PtS2 monolayer contacted by Cu3Au(111) was studied in ML-r2SCAN+rVV10 with HSE06 band edges (remark: this method failed a lab check), where its electron barrier height equals 0.96 eV.
the AlN(0001)/Li interface was studied in ML-r²SCAN, where its interfacial energy equals 1.26 J m-2.
Sr2Zn5H2O8 [P-1] was studied in ML-r2SCAN+D4, where its ε(0) equals 9.5.
Within ML-r²SCAN, Ta2W2BiSe [Pmma] is found to have a B0 of 59 GPa.
Ag5AlF8 [I-4] was studied in ML-r2SCAN+U, where its effective hole mass equals 9.4 m_0.
Within ML-HSE06 + SOC, the junction between In0.6875Al0.3125As0.375Sb0.625 and InxAl1−xSb (x = 0.5625), strained to In0.3125Ga0.6875Sb (001) (remark: this method failed a lab check) is found to have a band offset VBM(In0.6875Al0.3125As0.375Sb0.625) − VBM(In0.5625Al0.4375Sb) of -0.17 eV.
the BaO (110) surface [Fm-3m] (from the bulk band edges) was studied in ML-r2SCAN+rVV10, where its ionization potential (IP) equals 3.22 eV.
Within an ML model of a learned potential, amorphous Si44Y30Sr26 oxide is found to have a ρ of 3.87 g/cc.
amorphous Sc38Na28Ta17Al17 oxide was studied in ML-r²SCAN (remark: a learned potential made the glass), where its static dielectric constant equals 14.1.
Within ML-r2SCAN+rVV10, the orthorhombic PtSi(101)/hexagonal WC(10-10) interface (remark: this method failed a lab check) is found to have a W_sep of 3.22 J m-2.
Rb4V2O7 [P-3m1] was studied in ML-r²SCAN, where its effective hole mass equals 5.9 m_0.
FeP2F12 [P-1] was studied in ML-r2SCAN+U+rVV10, where its effective hole mass equals 48 m_0.